# ML estimates for known or invented materials

[ML-r²SCAN+U] Sb3O3Se (R-3): plasma energy ħω_p = 1.8 eV
[ML-r²SCAN+rVV10] BiPS3 bilayer (remark: this method failed a lab check): work of adhesion (W_ad) = 0.25 J m-2
[ML-r2SCAN meta-GGA] zirconium (P6_3/mmc), dilute Y dopant: solution enthalpy referenced to the pure solute element = 0.4 eV
[ML-r2SCAN meta-GGA] OsHf/amorphous zirconia stack (remark: a learned potential made the glass; this method failed a lab check): effective metal work function = 3.8 eV